ML estimates for known or invented materials (not first-principles results).

crystal & space group & functional & vibrational Helmholtz energy A_vib at 200 K [meV atom⁻¹] \\
\hline
Au2Cd & Cmcm & ML-r²SCAN & -32.5 \\
CuRhI₆ & R3̄, no. 148 & ML-r²SCAN & -25.3 \\
YCu₅ & P6/mmm, no. 191 & ML-r²SCAN & 5.1 \\
V₃Cu₆BiO₁₁ & P1̄, no. 2 & ML-r²SCAN+U & 44.9 \\
PdMgRhO₄ & Imma, no. 74 & ML-r²SCAN & 61.5 \\
Ba5OTe4 & I4 & ML-r²SCAN+rVV10 & -26.1 \\
KSbO₃ & Fd3̄m, no. 227 & ML-r²SCAN & 51.7 \\
SnNb₃O₈ & Cm, no. 8 & ML-r²SCAN & 50.7 \\
CuCoAlS4 & P4122 & ML-r²SCAN & 34.9 \\
As2SiO4 & Fd-3m & ML-r²SCAN+U & 62.5 \\
YAg2In & P63/mmc & ML-r²SCAN & -17.4 \\
Sr₄PdTi₂O₁₀ & Cmce, no. 64 & ML-r²SCAN & 45.5 \\